Estimates, from a fitted model

# ML-estimated Debye temperature Θ_D [K]; ML-estimated formation enthalpy [eV per atom]; ML-estimated thermal conductivity [W/(cm K)]; ML-estimated Young's modulus [GPa]; ML-estimated bulk modulus B [GPa]
BaAu2SnSe4, 140 -0.76 0.0052 32.3 29
CdZn, 250 -0.02 0.96 75 52
LuSi2Mo (space group Pnma, #62), 400 -0.67 0.104 223 150
Nb20.4Ru5.2Rh0.5Ge3.9, 400 -0.34 0.124 263 220
HoCuZn, 250 -0.35 0.216 80 77
Cu2.9Ag0.1SbSe4, 230 -0.22 0.0221 57 62
Ta0.98Hf0.02C, 590 -0.75 0.52 510 340
ScZrGa, 360 -0.58 0.094 140 90